RbTlSnBr4 (I4mm) by ML-r2SCAN+rVV10 -> average electron effective mass 0.30 m_0
KAl6O2N5 (P-4m2) by ML-r2SCAN+rVV10 -> average electron effective mass 0.50 m_0
SnSeTe (No. 14) by ML-r2SCAN+rVV10, without spin-orbit coupling, over all directions -> average electron effective mass 0.53 m_0
Na3CdH5 (No. 140) by ML-r2SCAN -> average electron effective mass 0.64 m_0
Mg4GeSiO8 (F-43m) by ML-r2SCAN -> average electron effective mass 0.42 m_0
ordered MgSe0.5S0.5 (No. 194) by ML-r2SCAN -> average electron effective mass 0.39 m_0
C9H12AlIO5 (No. 2) by ML-r2SCAN+rVV10 -> average electron effective mass 7.2 m_0
PtTiO4 (No. 65) by ML-r2SCAN+U -> average electron effective mass 0.60 m_0